crystal; symmetry; functional; result
MgS(100) on top of MgIn2S4(100); -; ML-r²SCAN+rVV10 with HSE06 band edges; valence-band offset (MgS minus MgIn2S4) 1.05 eV
Mo2S3O12; #148; ML-HSE06; estimated VBM–CBM gap 2.30 eV